Surrogate-model predictions

- MoB(001) [I4₁/amd]/TlBiS₂(101̄1) [R3̄m]: estimated r²SCAN+rVV10 (remark: this method failed a lab check: work of separation) ideal work of separation 1.09 J/m2
- Fm-3m NaCl(100) on P-31m SrSb2O6(10-12): estimated r²SCAN+rVV10 ideal work of separation 0.5 J/m2
- Pt₂Si(112) [I4/mmm]/Rh(111) [Fm3̄m]: estimated r²SCAN+rVV10 ideal work of separation 3.76 J/m2
- HfRu(110) [Pm3̄m]/NaMgF₃(001) [Pnma]: estimated r²SCAN+rVV10 (remark: this method failed a lab check: work of separation) ideal work of separation 1.19 J/m2
- V(110) coating on TaSi₂(112̄1): estimated r²SCAN+rVV10 (remark: this method has passed no lab check, and failed one on pairs that react) ideal work of separation 4.7 J/m2
- I41md NbAs(001) on Pbcn V2C(110): estimated r²SCAN+rVV10 ideal work of separation 4.72 J/m2
- TiSb₂(101) [I4/mcm]/Mg₃Sb₂(101̄1) [P3̄m1]: estimated r²SCAN+rVV10 (remark: this method failed a lab check: work of separation) ideal work of separation 0.85 J/m2
- Ba₄As₂O(001) [I4/mmm]/ZnP₂(001) [P4₃2₁2]: estimated r²SCAN+rVV10 ideal work of separation 1.05 J/m2
- Fd-3m LuIr2(111) on Fm-3m TaC(100): estimated r²SCAN+rVV10 ideal work of separation 3.27 J/m2
- Hf(101̄0) [P6₃/mmc]/InBi(102) [P4/nmm]: estimated r²SCAN+rVV10 ideal work of separation 2.25 J/m2
- Cr₂AlC(101̄0) [P6₃/mmc]/Ti(101̄0) [P6₃/mmc]: estimated r²SCAN+rVV10 ideal work of separation 3.67 J/m2
- Ni(001) coating on TaN-terminated Ta₂N(1̄21̄1): estimated r²SCAN+rVV10 (remark: this method has passed no lab check, and failed one on pairs that react) ideal work of separation 4.78 J/m2
- PdCoO₂(011̄2) [R3̄m]/TaB₂(101̄1) [P6/mmm]: estimated r²SCAN+rVV10 ideal work of separation 2.18 J/m2
- TiSe₂(0001) [P3̄m1]/Ti₃AlC₂(0001) [P6₃/mmc]: estimated r²SCAN+rVV10 ideal work of separation 2.89 J/m2
- Pnma Ir2Si(100) on P63mc ZnS(10-10): estimated r²SCAN+rVV10 (remark: this method failed a lab check: work of separation) ideal work of separation 1.75 J/m2
- Pd₃Sn(110) [Pm3̄m]/PbBrF(001) [P4/nmm]: estimated r²SCAN+rVV10 (remark: this method failed a lab check: work of separation) ideal work of separation 0.77 J/m2
- SrAg₅(112̄1) [P6/mmm]/Sr₂Sn(100) [Pnma]: estimated r²SCAN+rVV10 (remark: this method failed a lab check: work of separation) ideal work of separation 1.22 J/m2
- Fm-3m NbN(100) on F-43m ZnTe(100): estimated r²SCAN+rVV10 (remark: this method failed a lab check: work of separation) ideal work of separation 0.99 J/m2
- Ca₂SnO₄(010) [Pbam]/InF₃(011̄2) [R3̄c]: estimated r²SCAN+rVV10 ideal work of separation 1.67 J/m2
- Ta₃B₂(110) [P4/mbm]/TiTc(100) [Pm3̄m]: estimated r²SCAN+rVV10 ideal work of separation 5.64 J/m2
- TmIn₃(100) [Pm3̄m]/Nb₅B₆(010) [Cmmm]: estimated r²SCAN+rVV10 ideal work of separation 3.92 J/m2
- Nd(0001) [P6₃/mmc]/WC(101̄0) [P6̄m2]: estimated r²SCAN+rVV10 ideal work of separation 3.71 J/m2
- MgAu(110) [Pm3̄m]/Re(101̄0) [P6₃/mmc]: estimated r²SCAN+rVV10 ideal work of separation 3.03 J/m2
- Ni(111) coating on Ti₅Si₃(101̄0): estimated r²SCAN+rVV10 (remark: this method has passed no lab check, and failed one on pairs that react) ideal work of separation 4.64 J/m2